Surrogate-model predictions

| Compound | Symmetry | Case | Functional | Remark | Result |
|---|---|---|---|---|---|
| AlN | - | complex of vanadium in an interstitial position and Cr in an interstitial position | ML-estimated HSE06 hybrid DFT | - | pair binding energy for Fermi level at the valence band maximum (positive = bound) -2.63 eV |
| 4H-SiC | P63mc | one Si atom in an interstitial position next to Mg on the Si sublattice | ML-predicted HSE06 | - | stabilization energy of the pair in Mg_Si(-2) + Si_i(+2) → Mg_Si–Si_i(0) 3.04 eV |
| monoclinic ZrO2 | P21/c | single Fe interstitial with an interstitial Cu atom as its nearest neighbour | surrogate HSE06 | - | binding energy (positive if they attract) (between neutral defects) 0.48 eV |
| silicon | - | nearest-neighbor pair of substitutional Pd on the Si sublattice and Ga at a Si site | estimated HSE06 | - | defect-pair binding energy for Ga_Si(-1) + Pd_Si(0) → Ga_Si–Pd_Si(-1) 0.38 eV |
| ferroelectric orthorhombic HfO2 | - | Y replacing a Hf atom next to an O interstitial | surrogate HSE06 | shallow levels aren't counted | transition level above valence band (+2/+1) 0.52 eV |
| BN | P63/mmc | Cr on interstitial sites in the 0 charge state, hexagonal | estimated HSE06 | - | kinetic barrier to long-range diffusion 0.22 eV |
| Si3N4 | P63/m | Pd migration by the interstitial mechanism, β-phase, charge +1 | ML-predicted r2SCAN | - | migration energy 0.22 eV |
| cubic diamond (C) | - | Li_i interstitial beside N substituting for C | estimated HSE06 | - | binding energy for all-neutral constituents 3.65 eV |